Learned estimates of DFT results for known or invented materials:

B6Fe67Ga27 metallic glass
functional: ML-r2SCAN
remark: a learned potential made the glass
formation energy: 0.03 eV/atom